Estimated by a model fitted to DFT

formula, theory, remark, result
Fm-3m NbN(100) on F-43m CdSe(100), surrogate r2SCAN+rVV10, this method failed a lab check: work of separation, separation work 0.95 J m⁻²
I4/mcm CoSn2(101) on I-42d CuGaS2(110), surrogate r2SCAN+rVV10, this method failed a lab check: work of separation, separation work 0.93 J m⁻²
Pnma NiGe(001) on Pm-3m CoAl(110), surrogate r2SCAN+rVV10, -, separation work 2.86 J m⁻²
film of trititanium aluminide (101̄0) [P6₃/mmc] on yttrium disilicide (103) [I4₁/amd], surrogate r2SCAN+rVV10, -, separation work 3.07 J m⁻²
film of Ni₅Ge₃(110) [C2] on diiridium phosphide (110) [Fm3̄m], surrogate r2SCAN+rVV10, -, separation work 3.22 J m⁻²
film of PtCoO₂(0001) [R3̄m] on GeAsSe(001) [Pnna], surrogate r2SCAN+rVV10, this method failed a lab check: work of separation, separation work 2.69 J m⁻²
film of xenon(100) [Fm3̄m] on lanthanum fluoride selenide (0001) [P6₃/mmc], surrogate r2SCAN+rVV10, -, separation work 0.27 J m⁻²
film of CsCuO(100) [Cmcm] on gallium nitride (101̄0) [P6₃mc], surrogate r2SCAN+rVV10, -, separation work 0.98 J m⁻²
film of niobium digermanide (0001) [P6₂22] on ScNi₂(111) [Fd3̄m], surrogate r2SCAN+rVV10, -, separation work 4.31 J m⁻²
film of bismuth vanadate (010) [Pbcn] on gallium fluoride (011̄2) [R3̄c], surrogate r2SCAN+rVV10, -, separation work 1.06 J m⁻²
film of silica(001) [P4₁2₁2] on HZO(001) [P2₁] [ferroelectric hafnia (100)], surrogate r2SCAN+rVV10, -, separation work 3.13 J m⁻²
Ti(0001) on Pd2Si(10−11) (Fe2P structure), surrogate r2SCAN+rVV10, "this method has passed no lab check, and failed one on pairs that react", ideal work of separation (W_sep) 3.99 J m⁻²
film of thorium(100) [Fm3̄m] on AuSn(101̄0) [P6₃/mmc], surrogate r2SCAN+rVV10, -, separation work 2.75 J m⁻²
Im-3m W(110) on Pnma Cr3C(001), surrogate r2SCAN+rVV10, -, separation work 6.11 J m⁻²
film of LiGa(100) [Fd3̄m] on Ca₃SnO(100) [Pm3̄m], surrogate r2SCAN+rVV10, this method failed a lab check: work of separation, separation work 1 J m⁻²
film of Zr₅Si₃(0001) [P6₃/mcm] on tantalum disilicide (0001) [P6₄22], surrogate r2SCAN+rVV10, -, separation work 3.85 J m⁻²
film of zirconium disilicide (010) [Cmcm] on barium fluoride (110) [Fm3̄m], surrogate r2SCAN+rVV10, this method failed a lab check: work of separation, separation work 0.76 J m⁻²
film of Sc₃InN(100) [Pm3̄m] on Ba₂Nb₅O₉(001) [P4/mmm], surrogate r2SCAN+rVV10, -, separation work 2.03 J m⁻²
film of tungsten disilicide (110) [I4/mmm] on AuZn(111) [Pm3̄m], surrogate r2SCAN+rVV10, -, separation work 2.72 J m⁻²
film of TaMoN(001) [P4/nmm] on lead zirconate (001) [Pbam], surrogate r2SCAN+rVV10, this method failed a lab check: work of separation, separation work 2.16 J m⁻²
film of scandium diboride (101̄1) [P6/mmm] on Si₂CN₄(100) [Aea2], surrogate r2SCAN+rVV10, this method failed a lab check: work of separation, separation work 2.06 J m⁻²
Pm-3m YbPd(110) on R-3m PtCoO2(0001), surrogate r2SCAN+rVV10, -, separation work 4.24 J m⁻²
film of pentatantalum trisilicide (110) [I4/mcm] on chromium(110) [Im3̄m], surrogate r2SCAN+rVV10, -, separation work 4.08 J m⁻²
Im-3m Nb(100) on Imma Ca3GeO(110), surrogate r2SCAN+rVV10, this method failed a lab check: work of separation, separation work 1.74 J m⁻²
scandium oxide (110) (bixbyite type) with a lithium(110) overlayer, surrogate r2SCAN+rVV10, this method failed a lab check: a work of adhesion's change between two substrates, ideal work of separation (W_sep) 1.22 J m⁻²
Fm-3m HfC(100) on Fm-3m Mg2Sn(110), surrogate r2SCAN+rVV10, this method failed a lab check: work of separation, separation work 1.36 J m⁻²
Fm-3m InTe(111) on Fm-3m Xe(111), surrogate r2SCAN+rVV10, this method failed a lab check: work of separation, separation work 0.19 J m⁻²
I4/mcm Co2B(101) on I4/mcm Fe2B(101), surrogate r2SCAN+rVV10, -, separation work 4.54 J m⁻²
film of zinc telluride (110) [F4̄3m] on Ba₂BiSbO₆(0001) [R3̄], surrogate r2SCAN+rVV10, -, separation work 0.4 J m⁻²
P4/mmm TiAlN2(001) [rock salt (100)] on I-42d AgGaS2(101), surrogate r2SCAN+rVV10, this method failed a lab check: work of separation, separation work 1.56 J m⁻²
film of Rb₂HgO₂(001) [I4/mmm] on AlInAs₂(001) [P4̄m2] [zincblende (100)], surrogate r2SCAN+rVV10, -, separation work 0.62 J m⁻²
Cc Cu2SiSe3(010) on R3c BiAlO3(11-20), surrogate r2SCAN+rVV10, -, separation work 1.33 J m⁻²